Predictions of a model fitted to DFT for materials that may not exist

When a-Cu-Ta-B (20 at.% Ta and 13 at.% B, balance Cu) is calculated with ML-r2SCAN (remark: a learned potential made the glass), the formation energy relative to the pure elements is 0.08 eV per atom. When amorphous Co45Zr23C17Ir15 is calculated with ML-r2SCAN (remark: a learned potential made the glass), the formation energy relative to the pure elements is -0.13 eV per atom. When melt-quenched amorphous lanthanum bismuth hafnium oxide (La0.53Bi0.35Hf0.12O1.56) is calculated with ML-r2SCAN+rVV10 (remark: a learned potential made the glass), the formation energy relative to the pure elements is -2.89 eV per atom. When melt-quenched amorphous phosphorus tin silicon oxynitride (Sn/(P+Sn+Si) = 0.08, Si/(P+Sn+Si) = 0.07, N/(N+O) = 0.06) is calculated with ML-r2SCAN+rVV10 (remark: a learned potential made the glass), the formation energy relative to the pure elements is -2.21 eV per atom. When amorphous Zr59Co41 oxide is calculated with ML-r2SCAN+rVV10 (remark: a learned potential made the glass), the formation energy relative to the pure elements is -3.03 eV per atom. We ran ML-r2SCAN on melt-quenched amorphous Fe-P-Te (28 at.% P and 11 at.% Te, balance Fe) (remark: a learned potential made the glass) and found that its formation energy relative to the pure elements is -0.05 eV per atom. When amorphous Si25N65O10 at 2.975 g/cm³ is calculated with ML-r2SCAN+rVV10 (remark: a learned potential made the glass), the formation energy relative to the pure elements is -0.82 eV per atom. When melt-quenched amorphous zinc tantalum aluminum oxide (Zn0.69Ta0.25Al0.06O1.405) is calculated with ML-r2SCAN+rVV10 (remark: a learned potential made the glass), the formation energy relative to the pure elements is -2.21 eV per atom. We ran ML-r2SCAN+rVV10 on amorphous Si73Ni27 oxynitride with 52% N (remark: a learned potential made the glass) and found that its formation energy relative to the pure elements is -1.70 eV per atom. When melt-quenched amorphous Ta-Se-In-Bi (27 at.% Se, 11 at.% In and 11 at.% Bi, balance Ta) is calculated with ML-r2SCAN+rVV10 (remark: a learned potential made the glass), the formation energy relative to the pure elements is -0.20 eV per atom. When amorphous Ti61W27Hf12 oxide is calculated with ML-r2SCAN+rVV10 (remark: a learned potential made the glass), the formation energy relative to the pure elements is -2.99 eV per atom. When melt-quenched amorphous zirconium tantalum titanium niobium oxide (Zr0.47Ta0.39Ti0.08Nb0.06O2.225) is calculated with ML-r2SCAN+rVV10 (remark: a learned potential made the glass), the formation energy relative to the pure elements is -3.33 eV per atom.